Ca2CeThN4 [P2/m] was studied in ML-r2SCAN meta-GGA, where its electron mass parallel to the c-axis equals 7 m₀. RbLiPdF6 [P312] was studied in ML-r2SCAN meta-GGA, where its electron mass parallel to the c-axis equals 17 m₀. Lu2(SO4)3 [Pbcn] was studied in ML-r2SCAN meta-GGA, where its electron mass parallel to the c-axis equals 0.7 m₀. Within ML-r2SCAN+U, La2MgMn5CrO15 [Cm] is found to have an electron mass parallel to the c-axis of 3 m₀. AgGe5BTe2S10 [P-3m1] was studied in ML-r2SCAN meta-GGA, where its electron mass parallel to the c-axis equals 1.3 m₀. Na2RbNpCl6 [R3] was studied in ML-r2SCAN+rVV10, where its electron mass parallel to the c-axis equals 39 m₀. Be2GaSi2N5 [Cc] was studied in ML-r2SCAN meta-GGA, where its electron mass parallel to the c-axis equals 0.5 m₀. Within ML-r2SCAN+U, K5Mo2F13 [C2/m] is found to have an electron mass parallel to the c-axis of 16 m₀.